Estimates, from a fitted model

# ML-estimated lattice thermal conductivity κ_L [W/(m K)]; ML-estimated enthalpy of formation [eV/atom]; ML-estimated Debye temperature [K]
Nd<sub>2</sub>In<sub>6</sub>GeSe<sub>13</sub> = 0.62 -0.96 200
orthorhombic Mg<sub>5</sub>In<sub>2</sub>Sb<sub>6</sub> (No. 55) = 1.50 -0.31 220
BaTe<sub>2</sub>Ag<sub>2</sub> = 0.498 -0.88 150
Nb0.8CoSb0.8Hg0.2 = 3.72 -0.33 340
Cd<sub>5</sub>Ga<sub>2</sub>Sb<sub>6</sub> = 1.24 -0.09 190
CsP<sub>5</sub>Zn<sub>6</sub>Ag<sub>2</sub> = 1.82 -0.36 280
RuPtSb6 = 2.15 -0.32 240
Gd<sub>2</sub>FeTe = 2.76 -0.78 210